Estimates, from a fitted model

Columns: ML-estimated bulk modulus [gigapascals]; ML-estimated Debye temperature θ_D [K]; ML-estimated formation enthalpy [eV/atom]; ML-estimated melting temperature [K]; ML-estimated volume per atom [Å³ per atom]
NaCr(TiO3)2 is 142 612 -2.9 1900 10.78
MnSbCu2 is 86 226 -0.06 1100 15.35
Ba2ErNi3O7 is 117 360 -2.3 1700 13.14
Ti10SiGe3C6 is 177 703 -0.9 2400 12.55
CuGeS3 is 34.0 263 -0.41 950 20.7
Zn2O3 is 154 451 -1.3 1300 10.66
Se4BiP2 is 24.7 162 -0.19 770 26.5
Cd3Cu2O5 is 124 324 -1.1 1300 12.10
VSiTe3 is 36.5 216 -0.39 1200 26.9
S2MoO7 is 16.7 253 -1.5 490 14.85
Fe2SiH4Se6 is 27.1 220 -0.36 770 18.86
CaIF is 24.4 207 -3.0 1100 25.0
V2InC is 167 477 -0.38 1900 13.27
Rb2LiCrSeO5 is 47.2 327 -1.9 1200 15.25
LiNa3(RhO3)2 is 89 427 -1.5 1200 10.66
Ga8O15 is 192 560 -2.0 1800 10.48